According to ML-DFT (r2SCAN), amorphous Si63Ba14Al12Mg11 oxide (remark: a learned potential made the glass) has an εs of 6.59.